Surrogate-model predictions

formula, theory, remark, result
Ag(001) on B-ended W2B(001) (CuAl2 structure), surrogate r2SCAN+rVV10, "this method has passed no lab check, and failed one on pairs that react", ideal work of separation (W_sep) 2.38 J/m2
FeB-type ZrGe(010) on top of cubic HoTe(100), surrogate r2SCAN+rVV10, -, separation work 1.54 J/m2
P4/nmm BaHBr(001) on Pm-3m SrZrO3(100), surrogate r2SCAN+rVV10, -, separation work 0.46 J/m2
Pm-3m NiAl(110) on P63/mmc Li3As(10-10), surrogate r2SCAN+rVV10, this method failed a lab check: work of separation, separation work 0.95 J/m2
tetragonal TiAlN₂(001) [rock salt (100)] on top of tetragonal TiH₂(112), surrogate r2SCAN+rVV10, -, separation work 2.29 J/m2
tetragonal CrO₂(110) on top of trigonal Ag₂F(011̄1), surrogate r2SCAN+rVV10, -, separation work 1.88 J/m2
P4/mbm Ta3B2(110) on P63/mmc AuSn(10-11), surrogate r2SCAN+rVV10, -, separation work 3.16 J/m2
cubic MgAu(100) on top of L12 HfIr₃(110), surrogate r2SCAN+rVV10, -, separation work 3.64 J/m2
monoclinic PaOBr₃(101̄) on top of rock-salt TbN(100), surrogate r2SCAN+rVV10, -, separation work 0.37 J/m2
orthorhombic Cu₂GeTe₃(010) on top of monoclinic NbAs₂(001), surrogate r2SCAN+rVV10, -, separation work 1.44 J/m2
Ag(001) on TiO2(110) (brookite structure), surrogate r2SCAN+rVV10, this method failed a lab check: a work of adhesion's change between two substrates, ideal work of separation (W_sep) 0.77 J/m2
trigonal GaPO₄(101̄0) on top of tetragonal ZnF₂(100), surrogate r2SCAN+rVV10, -, separation work 0.85 J/m2
P-4m2 InGaSb2(100) [zincblende (110)] on P-4m2 HgCdTe2(001) [zincblende (100)], surrogate r2SCAN+rVV10, -, separation work 0.36 J/m2
orthorhombic InS(100) on top of tetragonal Cu₂CdSnS₄(001), surrogate r2SCAN+rVV10, -, separation work 0.28 J/m2
Pnma YF3(010) on I4/mmm OsAl2(110), surrogate r2SCAN+rVV10, -, separation work 0.49 J/m2
orthorhombic RuB₂(100) on top of fluorite-type DyH₂(110), surrogate r2SCAN+rVV10, -, separation work 2.19 J/m2